Estimates for ideal, clean interfaces

* PbS(110) (Fm-3m) grown on Ca3PN(110) (Pm-3m): ML-r2SCAN+rVV10 work of separation (WoS) 1.02 J m⁻²